# Learned estimates of DFT results (not first-principles results)

formula & symmetry & system & functional & remark & result \\
\hline
tetragonal AcInSe$_2$ & I4$_1$/amd, no. 141 & $\mathrm{Y_{Ac}}$ center, defect formation energy minimized over growth conditions & ML-r2SCAN with HSE06 band edges & further charges may be stable & formation energy for E$_F$ in the middle of the band gap 0.2 eV \\
Hf7ZrO16 & I-4m2 & interstitial Pd & an ML model of the study of a defect (r2SCAN, against HSE06's band edges) & further charges may be stable & E$_{form}$ (mid-gap Fermi level, growth conditions favoring the defect) 4.0 eV \\
Ge & Fd-3m & Al on Ge's site, in the growth that favours it most & ML-r2SCAN with HSE06 band edges & further charges may be stable & formation energy for E$_F$ in the middle of the band gap 0.1 eV \\
Sr6SeS5 & C2/m & Sr vacancy, in the growth that favours it most & ML-r2SCAN with HSE06 band edges & further charges may be stable & formation energy for E$_F$ in the middle of the band gap 1.4 eV \\
trigonal Cs$_3$Y$_2$Br$_9$ & P$\bar{3}$m1, no. 164 & $\mathrm{Br_{i}}$ center, defect formation energy minimized over growth conditions & ML-r2SCAN+rVV10 with HSE06 band edges & further charges may be stable & formation energy for E$_F$ in the middle of the band gap 1.2 eV \\
BaAs2 & Pc & Te on As's site, in the growth that favours it most & ML-r2SCAN+rVV10 with HSE06 band edges & further charges may be stable & formation energy for E$_F$ in the middle of the band gap 1.6 eV \\
tetragonal LiTlHgZnS$_4$ & I$\bar{4}$, no. 82 & $\mathrm{S_{Tl}}$ center, defect formation energy minimized over growth conditions & ML-r2SCAN with HSE06 band edges & further charges may be stable & formation energy for E$_F$ in the middle of the band gap 2.0 eV \\
chalcopyrite AgAlTe$_2$ & - & $\mathrm{Vac_{Al}}$ center, defect formation energy minimized over growth conditions & ML-r2SCAN+rVV10 with HSE06 band edges & further charges may be stable & formation energy for E$_F$ in the middle of the band gap 1.1 eV \\